Read every value below as a machine-learned estimate of what the stated method would give, not as a calculation or measurement. Some random noise has been added.

Checked the ML-HSE06 E_b for neutral defects (> 0 is attractive) for the F_Ge–In_Ge complex in zincblende SiGe (ordered mixed crystal) and got about 1.57 eV.
Turning to the complex formed by vanadium at a substitutional site and nickel in an interstitial position in diamond-cubic Ge (Fd$\bar{3}$m), the ML-HSE06 binding energy (isolated defects minus complex) for neutral defects amounts to 1.0 eV.
Next is wurtzite-type GaN(10-10) covered first with 1.3e15 atoms/cm² of Cl and then with CuZn(110) (remark: not checked against measurements), where ML-r2SCAN puts the relaxed work of separation at 1.0 J/m^2.
As for an interface holding 9.7e14 S atoms per square centimetre between Pd(111) and delafossite-type PdCoO₂(01-12) (remark: this method has passed no lab check, and failed one on pairs that react), the relaxed film-substrate work of separation with ML-r2SCAN+rVV10 comes out at 1.2 J/m^2.
The ML-r2SCAN functional places the segregation energy for one Ru atom in an interstitial position at the interface of amorphous Ta₀.₉Nb₀.₁O₂.₅ on Si(001) (remark: an idealized interface; a learned potential made the glass) at 1.0 eV.
The table lists the ML-HSE06 E_bind (neutral pair from neutral constituents, isolated defects minus complex) for the Sc_Si-V_Si complex in alpha-quartz SiO2 as about 2.88 eV.
The pairing energy (neutral defects, > 0 is attractive) that ML-HSE06 assigns to a pair made of a Br substitutional on Si and a Cu substitutional on Ge in zinc-blende GeSi (No. 216, an ordered alloy) is about 2.15 eV.
Entry for a Cr_i-Au_i pair in cubic diamond (carbon): ML-HSE06 binding energy (neutral defects, positive if bound) = about 3.5 eV.
The work of separation (relaxed separated slabs minus the joined interface, per unit area, with the impurity on its preferred side) obtained with ML-r2SCAN+rVV10 for the interface between Pb(001) and anti-rutile-type Ti₂N(111) containing 9.3e14 atoms/cm² of H (remark: this method has passed no lab check, and failed one on pairs that react) is 0.6 J/m^2.
ML-r2SCAN+rVV10 | Pt(111) on B-terminated aluminium diboride-type TiB₂(0001) with Mg at a coverage of 3/4 ML where the two meet (remark: this method has passed no lab check, and failed one on pairs that react) | work of separation (relaxed, with the impurity staying on whichever surface gives the lower energy) | 5.2 J/m^2
Property: relaxed separation work (lower of the values for leaving the impurity on the film or on the substrate); system: W(110) bonded to rock salt-type CaO(110) with an amount of H equivalent to 0.89 ML in between (remark: not checked against measurements); ML-r2SCAN value: 0.8 J/m^2.
According to ML-r2SCAN, the interface segregation energy (lowest-energy interface site minus semiconductor bulk site) for interstitial Sc placed at the Ag-on-Ge(111) interface (remark: an idealized interface) equals about -1.3 eV.
[ML-r2SCAN+rVV10] The relaxed interfacial work of separation for an overlayer of Au(001) on rutile-type IrO₂(110) with a sheet density of 5.0e14 F atoms per cm² at the buried interface (remark: this method has passed no lab check, and failed one on pairs that react) is 1.48 J/m^2.
Applied to Sc at an interstitial site placed at the Ta₂Co (relaxed from COD 1524529)-on-Si(001) interface (remark: an idealized interface), ML-r2SCAN gives the best-site segregation energy as -2.4 eV.
